Machine-learning estimates, not calculations

surrogate r2SCAN+rVV10 run on TaSi₂ (101̄0)/Nb (100) stack finished: work of separation = 4.8 J/m²
surrogate r2SCAN+rVV10 run on P63/mmc Tc(0001) on Cmcm ZrGe2(001) finished: work of separation = 3.3 J/m²
surrogate r2SCAN+rVV10 run on LuMg (110)/Cu₂CdGeTe₄ (001) stack (remark: this method failed a lab check: work of separation) finished: work of separation = 2 J/m²
surrogate r2SCAN+rVV10 run on Ba₄Sb₂O (001)/SnSb₂Te₄ (0001) stack finished: work of separation = 0.5 J/m²
surrogate r2SCAN+rVV10 run on YRh₂ (110)/CrSb (0001) stack finished: work of separation = 3.2 J/m²
surrogate r2SCAN+rVV10 run on Au(001) on Sn-ended Ti2SnC(0001) (211 MAX structure) (remark: this method has passed no lab check, and failed one on pairs that react) finished: work of separation = 2.1 J/m²
surrogate r2SCAN+rVV10 run on VRh₃ (110)/MgO (100) stack (remark: this method failed a lab check: work of separation) finished: work of separation = 1.2 J/m²
surrogate r2SCAN+rVV10 run on Na₂O (110)/cubic CdSe (110) stack finished: work of separation = 0.6 J/m²
surrogate r2SCAN+rVV10 run on Cmcm LaRh(010) on Pnma SrCaSi(001) (remark: this method failed a lab check: work of separation) finished: work of separation = 1.2 J/m²
surrogate r2SCAN+rVV10 run on K(110) on ReB2(10−10) (rhenium diboride structure) (remark: this method has passed no lab check, and failed one on pairs that react) finished: work of separation = 1.6 J/m²
surrogate r2SCAN+rVV10 run on HoHg (111)/Ni₃C (011̄2) stack finished: work of separation = 3.7 J/m²
surrogate r2SCAN+rVV10 run on I-43m Ca4Al6O13(100) on F-43m AlSb(100) finished: work of separation = 1.1 J/m²
surrogate r2SCAN+rVV10 run on AlB₂ (101̄1)/NdAlO₃ (101̄4) stack (remark: this method failed a lab check: work of separation) finished: work of separation = 1.6 J/m²
surrogate r2SCAN+rVV10 run on Cs (100)/Li (100) stack finished: work of separation = 0.3 J/m²
surrogate r2SCAN+rVV10 run on La (001) on Ru-terminated caesium chloride-structured RuSi (111) (remark: this method has passed no lab check, and failed one on pairs that react) finished: work of separation = 3.8 J/m²
surrogate r2SCAN+rVV10 run on Pm-3m YZn(100) on I4/mmm Pt2Si(100) finished: work of separation = 3.6 J/m²